orthorhombic Ag5Al5Mg9Y14 in Cmcm
functional: ML-r2SCAN meta-GGA
plasma frequency: 1.73 eV

rhombohedral Co6ZnTiTaSi2 in R-3m
functional: ML-r2SCAN meta-GGA
plasma frequency: 2.69 eV

Ti6AuC4 in Cmcm
functional: ML-r2SCAN meta-GGA
plasma frequency: 2.72 eV

orthorhombic GaEu3O7 in Cmcm
functional: ML-r2SCAN meta-GGA
plasma frequency: 0.72 eV

trigonal Cu4Ga8Ca6Ba3Ge8 in P3m1
functional: ML-r2SCAN meta-GGA
plasma frequency: 2.61 eV

tetragonal Pt8Bi8ZrEr7 in P4mm
functional: ML-r2SCAN meta-GGA
plasma frequency: 2.90 eV

tetragonal Pt6IrPd2 in P4/nmm
functional: ML-r2SCAN+rVV10
plasma frequency: 6.12 eV

cubic Bi3MgHo4 in Pm-3m
functional: ML-r2SCAN+rVV10
plasma frequency: 2.95 eV

orthorhombic AuNb4Cr3 in Pmmm
functional: ML-r2SCAN meta-GGA
plasma frequency: 4.18 eV

orthorhombic SnAl7Cu24 in Imm2
functional: ML-r2SCAN meta-GGA
plasma frequency: 6.44 eV

tetragonal ReIr2 in I4/mmm
functional: ML-r2SCAN, from the Fermi surface
mean plasma frequency: 7.80 eV

orthorhombic Bi2Y2Ba2Sb3P in Fmm2
functional: ML-r2SCAN+rVV10
plasma frequency: 1.96 eV